Task: estimate the ML-r2SCAN+rVV10 result for a neutral Se vacancy defect (v(Se)) in monoclinic LiMgAlSe3 [No. 8] (selenium-rich environment).
Answer: formation energy 3.64 eV

Task: estimate the ML-r²SCAN result for tetragonal Mn4Ru5Ga [No. 123].
Answer: formation energy -0.16 eV/atom